Estimates, from a fitted model

ML-estimated heat conductivity [W/(m K)]
TmNiAs is 5.4
ONi₂Pt is 24.9
Sb₂Ni₃S₂ is 17.4
LiNiF₃ is 4.29
Cr₂As₄S₁₃ is 2.56
Al₁₄Ba₁₂O₃₃ is 2.55
Sr3In3P5 is 2.42
In0.08Ga0.92As is 13.5
InPt is 43.6
LiDy0.98Er0.02H4 is 3.37
Cr₀.₅₃Ga₀.₄₇P is 8.2
ZrBaP is 5.2
Ni₄PrSb₁₂ is 10.1
Al₀.₉₆AsSc₀.₀₄ is 22.6
Al₂GeO₅ (Pnma, orthorhombic) is 9.2
Zn₀.₈₄Be₀.₀₂₄Hg₀.₀₁₆Cd₀.₁₂Se is 2.48
Li₃SbTe₃ is 0.76
BaSnS₃ is 1.02
RbSb₂Cl₇ is 0.55
K₂NaGdO₃ is 1.68
lithium metaarsenite is 3.17
EuCoS (Pbca, orthorhombic) is 2.98
Cu₃SeO₃Cl is 0.87
Co₀.₈₈Zn₀.₁₂O (Fm3̄m, cubic) is 5.2
Ba₈Rb₃I₂Br₂Cl₁₅ is 0.60
Cd₀.₂₇Zn₀.₇₃Te is 3.21
SrMnSiO₄ is 2.17
Zr1.12Ir0.98P0.396Sb0.504 is 5.6
Sm₃NbO₇ is 0.97
Er4Mg4ZrO12 is 2.32
BaBiFS₃Sr is 0.78
Li₂ZrWS₆ is 1.59